compound	symmetry	functional	result
Nb2Rh2InAs	I-42d	ML-r²SCAN	effective hole mass 0.6 m_0
TiSnF6	P2/c	ML-r2SCAN+rVV10	effective hole mass 1.8 m_0
Cs2SnTe2Se2S	P1	ML-r2SCAN+rVV10	effective hole mass 1.7 m_0
TlMnSbCl6	P312	ML-r2SCAN+U+rVV10	effective hole mass 2.4 m_0
TiMoF6	R-3	ML-r2SCAN+U	effective hole mass 9 m_0
Fr2RbGdF6	Fm-3m	ML-r²SCAN	effective hole mass 10 m_0
RaSrS2	P4/mmm	ML-r2SCAN+rVV10	effective hole mass 0.9 m_0
ordered Zn0.25Cd0.75Se	R-3	ML-HSE06 with spin-orbit coupling where it matters, averaged at 300 K, over all directions	direction-averaged hole mass from HSE06 0.8 m_0
Li2MgZnH8Br8N2	Pna21	ML-r²SCAN	effective hole mass 5 m_0
InGaWN4	Fd-3m	ML-r2SCAN+rVV10	effective hole mass 1.1 m_0
CuAlP2Se6	Pmm2	ML-r2SCAN+rVV10	effective hole mass 1.2 m_0
Sr8HgSn7O24	P-1	ML-r²SCAN	effective hole mass 3 m_0
Ge14H10N4O6S	P-1	ML-r2SCAN+rVV10	effective hole mass 2.4 m_0
CdHgBTe3	P3m1	ML-r²SCAN	effective hole mass 0.6 m_0
K4Re2OCl10	I4/mmm	ML-r2SCAN+rVV10	effective hole mass 4 m_0
calcium thiogallate	P2_1/c	ML-r²SCAN	effective hole mass 1.9 m_0